crystal & symmetry & system & theory & remark & formation energy (charge +1, Fermi level at VBM) [eV] \\
\hline
monoclinic Al$_4$SiO$_8$ & C2/m, monoclinic & vanadium replacing Si, in the growth environment that most promotes this defect & ML-r2SCAN with HSE06 band edges & further charges may be stable & -1.74 \\
orthorhombic ordered In$_{0.2}$Al$_{0.8}$Sb & Imm2, orthorhombic & Te$_{Sb}$, in the growth environment that most promotes this defect & ML-r2SCAN+rVV10 with HSE06 band edges & further charges may be stable & -0.18 \\
tetragonal TcKO$_4$ & I4$_1$/a, tetragonal & F$_{O}$, in the growth environment that most promotes this defect & ML-r2SCAN with HSE06 band edges & further charges may be stable & -1.73 \\
Ag3AsSe4 & Pmn21 & Cl on Se's site, in the growth that favours it most & ML-r2SCAN with HSE06 band edges & further charges may be stable & 0.53 \\
Bi3GaO6 & Cmc21 & Bi vacancy, in the growth that favours it most & ML-r2SCAN with HSE06 band edges & further charges may be stable & 2.91 \\
tetragonal HfBaN$_2$ & P4/nmm, tetragonal & vanadium replacing Hf, in the growth environment that most promotes this defect & ML-r2SCAN with HSE06 band edges & further charges may be stable & -0.24 \\
MoO3 & Pbcn & interstitial H, in the growth that favours it most & ML-r2SCAN with HSE06 band edges & further charges may be stable & -2.21 \\
orthorhombic GaLuO$_3$ & Pnma, orthorhombic & V$_{Lu}$, in the growth environment that most promotes this defect & ML-r2SCAN with HSE06 band edges & further charges may be stable & 4.52 \\